Estimates for ideal, clean interfaces

Task: estimate the estimated r²SCAN+rVV10 result for P63/mmc CuS(0001) on I4/mmm TiAl3(112).
Answer: work of separation 1.94 J/m²

Q: What does estimated r²SCAN+rVV10 give for AcH2(110) on a VN(100) substrate?
A: The work of separation is 1.45 J/m².

Q: What does estimated r²SCAN+rVV10 give for Sc3InN(100) on an AuZn(110) substrate?
A: The work of separation is 2.9 J/m².

Q: What does estimated r²SCAN+rVV10 give for Cu3Au(111) on an Ag3Sn(100) substrate?
A: The work of separation is 2.15 J/m².

Q: What does estimated r²SCAN+rVV10 give for Fd-3m ZrW2(100) on Fm-3m SrO(100) (remark: this method failed a lab check: work of separation)?
A: The work of separation is 1.73 J/m².

Q: What does estimated r²SCAN+rVV10 give for Fe4N(100) on an YH2(111) substrate?
A: The work of separation is 2.28 J/m².

Q: What does estimated r²SCAN+rVV10 give for Hf5Al3N(10-10) on a PtSb(10-10) substrate?
A: The work of separation is 2.71 J/m².

Task: estimate the estimated r²SCAN+rVV10 result for Al(100) on a SnSe(100) (Pnma) substrate (remark: this method failed a lab check: work of separation).
Answer: work of separation 0.57 J/m²

Q: What does estimated r²SCAN+rVV10 give for BaSnO3(100) on an InI(111) substrate?
A: The work of separation is 0.83 J/m².

Task: estimate the estimated r²SCAN+rVV10 result for ZrAl3(101) on a Sr2PdO3(001) substrate (remark: this method failed a lab check: work of separation).
Answer: work of separation 1.58 J/m²

Task: estimate the estimated r²SCAN+rVV10 result for YPt2(111) on a K(110) substrate.
Answer: work of separation 1.42 J/m²

Q: What does estimated r²SCAN+rVV10 give for AgInS2(110) on an InGaP2(112) [zincblende (110)] substrate?
A: The work of separation is 1.45 J/m².